Learned estimates of DFT results for materials that may not exist

crystal  space group  case  theory  remark  result
a-Sn$_{0.57}$Zn$_{0.19}$In$_{0.16}$W$_{0.08}$O$_{1.81}$  -  -  ML-r²SCAN with HSE06's shift  a learned potential made the glass; this method failed a lab check  estimated Tauc band gap 2.72 eV
Na2Lu3(TeO3)4I3  P2/c  -  ML-DFT-r2SCAN  -  electron effective mass m* 1.37 mₑ
C$_{12}$H$_{25}$NO$_{13}$  P1, #1  -  ML-r²SCAN, quasi-harmonic to first order  -  average linear CTE at room temperature (r2SCAN) 20.2 ×10⁻⁶ K⁻¹
amorphous As11Ag89  -  -  ML-r²SCAN+rVV10  a learned potential made the glass  Young's modulus of elasticity 54 GPa
Sn(100)/Ag$_{2}$ZnSiS$_{4}$(010)  -  -  ML-r²SCAN+rVV10  this method failed a lab check  work of separation (WoS) 0.48 J m-2
Hf$_{2}$CoCu  Amm2, #38  -  ML-DFT-r2SCAN  -  intraband plasma frequency 2.79 eV
monolayer arsenene contacted by Y(0001)  -  -  ML-r²SCAN+rVV10 with HSE06 band edges  this method failed a lab check  n-type Schottky barrier 1.11 eV
ErAs(100)/WSe$_{2}$(0001)  -  -  ML-r²SCAN+rVV10  this method failed a lab check  work of separation (WoS) 0.42 J m-2
Ge/Si$_{0.3125}$Ge$_{0.65625}$Sn$_{0.03125}$ heterostructure, strained to Si$_{0.75}$Ge$_{0.25}$ (001)  -  -  ML-HSE06+SOC  this method failed a lab check  conduction band offset of Si$_{0.3125}$Ge$_{0.65625}$Sn$_{0.03125}$ with respect to Ge -0.15 eV
CaLa$_{2}$Zn$_{3}$Au  P$\bar{4}$2m, #111  -  ML-DFT-r2SCAN  -  B$_{0}$ 51.2 GPa
PtO$_{2}$(010) grown on Ge$_{2}$ON$_{2}$(110)  -  -  ML-r²SCAN+rVV10 with HSE06 band edges  -  valence band offset of PtO$_{2}$ with respect to Ge$_{2}$ON$_{2}$ 0.77 eV
K$_{2}$Pt$_{3}$HfS$_{6}$  R$\bar{3}$m, #166  S-on-Pt antisite, defect formation energy minimized over growth conditions  ML-r²SCAN with HSE06 band edges  further charges may be stable  defect formation energy at mid-gap 1.11 eV
a-Si$_{0.39}$Y$_{0.38}$La$_{0.23}$O$_{x}$N$_{y}$ (N/(N+O) = 0.33)  -  -  an ML model of a learned potential  -  volumetric mass density 4.75 g/cm3
Sb impurity in Rh at T = 700 K  -  -  ML-DFT-r2SCAN  -  ΔG$_{seg}$ at grain boundaries -0.66 eV
RbYSiS4  P21  -  ML-DFT-HSE06  -  optical dielectric constant 4.10
VCo$_{3}$Al$_{2}$  Pm, #6  -  ML-DFT-r2SCAN  -  E$_{f}$ -0.38 eV/atom
AgAu$_{7}$Zn$_{2}$Sb$_{2}$  I4/mmm, #139  -  ML-DFT-r2SCAN  -  E$_{f}$ -0.04 eV/atom
Rb$_{2}$SrPu$_{2}$WO$_{9}$  P$\bar{3}$m1, #164  (10$\bar{1}$0)-oriented surface  ML-DFT-r2SCAN  -  ionisation energy 3.50 eV
Sm/4H-SiC(000$\bar{1}$) Schottky contact  -  -  ML-DFT-r2SCAN  -  interfacial energy per unit area (γ$_{int}$) 0.95 J m-2
a-Si$_{0.7}$Y$_{0.3}$O$_{x}$N$_{y}$ (N/(N+O) = 0.23)  -  -  ML-DFT-HSE06  a learned potential made the glass  estimated electronic band gap taking tail states into account 4.71 eV
Mg$_{2}$Ti$_{3}$Al$_{5}$Au$_{4}$  P2/m, #10  (100)-oriented surface  ML-DFT-r2SCAN  -  OOH adsorption energy (r2SCAN) 2.19 eV
CaMgSnF$_{6}$  P312, #149  (10$\bar{1}$1)-oriented surface, from the bulk band edges  ML-DFT-HSE06  -  ionisation energy 6.86 eV
Na$_{2}$ThSnS$_{4}$  P2/m, #10  -  ML-r²SCAN+rVV10  -  hole mass 0.72 mₑ
Cu2PAlS4  I-42m  (102) surface  ML-r²SCAN+rVV10  -  ionisation energy 5.43 eV
C$_{10}$H$_{13}$BrO$_{4}$S  P$\bar{1}$, #2  -  ML-r²SCAN+rVV10  -  electron effective mass m* 6.2 mₑ
Y2Al6ZnCu3NiIr  P1  -  ML-DFT-r2SCAN  -  intraband plasma frequency 4.63 eV
TbMn$_{4}$Al$_{8}$  I4/mmm, #139  -  ML-DFT-r2SCAN  4f levels left out  estimated VBM–CBM gap 0.00 eV
a-As$_{11}$S$_{43}$Se$_{46}$  -  -  an ML model of a learned potential  -  volumetric mass density 3.23 g/cm3
TlAl$_{3}$P$_{4}$  P$\bar{4}$3m, #215  P-on-Tl antisite  ML-DFT-HSE06  further charges may be stable  (+/0) thermodynamic transition level above the valence band edge 1.39 eV
Pd$_{3}$Si$_{4}$  I4/mmm, #139  (001)-oriented surface  an ML model of the study of adsorption in HSE06 (starting from r²SCAN's structures)  -  HSE06 adsorption energy of Cl -0.84 eV
tetragonal Ag8Cu8Al15ReS32  P-4  -  ML-DFT-r2SCAN  -  estimated VBM–CBM gap 0.66 eV
a-Si$_{0.61}$Al$_{0.29}$La$_{0.1}$O$_{1.805}$  -  -  ML-DFT-HSE06  a learned potential made the glass  estimated electronic band gap taking tail states into account 5.68 eV